Estimates for ideal, clean interfaces

When Fm-3m Ni(110) on I4/mcm Nb5Ge3(110) is calculated with surrogate r2SCAN+rVV10, the work of separation is 4.8 J/m^2. We ran surrogate r2SCAN+rVV10 on NbIr3(110) [Pm-3m] grown on Cu3NbS4(110) [P-43m] (remark: this method failed a lab check: work of separation) and found that its work of separation is 2.5 J/m^2. When LuRh2(100) [Fd-3m] grown on AgBr(100) [Fm-3m] is calculated with surrogate r2SCAN+rVV10 (remark: this method failed a lab check: work of separation), the work of separation is 2 J/m^2. We ran surrogate r2SCAN+rVV10 on AlP(110) [F-43m] grown on NaErS2(10-11) [R-3m] and found that its work of separation is 0.7 J/m^2. When SrRuO3(010) [Pnma] grown on MnSe(100) [Fm-3m] is calculated with surrogate r2SCAN+rVV10 (remark: this method failed a lab check: work of separation), the work of separation is 2 J/m^2. We ran surrogate r2SCAN+rVV10 on P4/mmm TaRu(110) on Im-3m Fe(110) and found that its work of separation is 4.8 J/m^2. When LiZn(111) [Fd-3m] grown on CaWO4(001) [I4_1/a] is calculated with surrogate r2SCAN+rVV10 (remark: this method failed a lab check: work of separation), the work of separation is 0.9 J/m^2. When AuSn(10-10) [P6_3/mmc] grown on GeO2(100) [P4_2/mnm] is calculated with surrogate r2SCAN+rVV10 (remark: this method failed a lab check: work of separation), the work of separation is 0.6 J/m^2. When Pbcn W2C(101) on P63/mmc Tm(0001) is calculated with surrogate r2SCAN+rVV10, the work of separation is 4.3 J/m^2. When Ta3B2(110) [P4/mbm] grown on Re(10-11) [P6_3/mmc] is calculated with surrogate r2SCAN+rVV10, the work of separation is 6.8 J/m^2. We ran surrogate r2SCAN+rVV10 on Pt(100) [Fm-3m] grown on Sc3InN(111) [Pm-3m] and found that its work of separation is 5.8 J/m^2. When Pt(100) [Fm-3m] grown on Ni3Si(100) [Pm-3m] is calculated with surrogate r2SCAN+rVV10, the work of separation is 5 J/m^2. When P63/mmc Ru(10-11) on Pbcn Mo2C(111) is calculated with surrogate r2SCAN+rVV10, the work of separation is 4.8 J/m^2. When HfIr3(100) [Pm-3m] grown on LiCoO2(10-14) [R-3m] is calculated with surrogate r2SCAN+rVV10 (remark: this method failed a lab check: work of separation), the work of separation is 3.6 J/m^2. When Zr3Te(110) [I-4] grown on Hf2S(0001) [P6_3/mmc] is calculated with surrogate r2SCAN+rVV10, the work of separation is 3.9 J/m^2. We ran surrogate r2SCAN+rVV10 on ScB2(10-11) [P6/mmm] grown on Ag2SiO3(011) [P2_12_12_1] (remark: this method failed a lab check: work of separation) and found that its work of separation is 2.2 J/m^2.